A fitted model's guesses.

crystal; method; remark; result
Mg3P2 (110) on CuInSe2 (101); ML-r²SCAN+rVV10; this method failed a lab check; separation work 1.04 J m-2
Fe-B-W amorphous alloy (31 at.% B and 12 at.% W, balance Fe); ML-r²SCAN; "a learned potential made the glass; the modulus is about 15% above a fully relaxed glass's"; Young's modulus of elasticity 212 GPa